README: all listed values are machine-learned estimates of what the stated method would give and should not be cited as calculations or measurements. Some random noise has been added.

Q: What is the surrogate r2SCAN+rVV10 work of separation (relaxed separated slabs minus the joined interface, per unit area, with the impurity on its preferred side) for the Ta(110)/YTaO4(010) interface after the addition of fluorine at a coverage of 0.93 ML (remark: this method failed a lab check: a work of adhesion's change between two substrates)? A: 0.58 J/m².
With surrogate r²SCAN, the interfacial work of separation (both surfaces relaxed, impurity retained by the one that binds it more strongly) for the Bi(0001)/VC(001) stack with fluorine impurities at 2.9e14 cm⁻² between the layers (remark: not checked against measurements) is 0.4 J/m².
The bulk-to-interface segregation energy that surrogate r²SCAN assigns to copper at an interstitial site at the interface between a-La0.6Al0.4O1.5 and Ge(100) (remark: an idealized interface; a learned potential made the glass) is -1.25 eV.
The predicted work of separation (relaxed, with the impurity staying on whichever surface gives the lower energy) for TiN(001) bonded to LaAlO3(11-20) with 0.22 ML of fluorine in between (remark: not checked against measurements), using surrogate r²SCAN, is 1.56 J/m².
The short answer is that the surrogate HSE06 binding energy (positive if they attract) (between neutral defects) for Pt in an interstitial position adjacent to Li in an interstitial position in diamond (C) is about 3.55 eV.
